Estimates, from a fitted model

ML-estimated lattice thermal conductivity [W/(m K)]:
CsEuCd3Sb2As is 0.73
YSnAu2 is 1.69
Tb(InSe2)3 is 0.95
BaDy2Te2 is 2.95
cubic PdSb6Os [Im-3, #204] is 1.68
AsNiSb is 6.9
AgGe2 is 1.46
BiSeCl is 1.23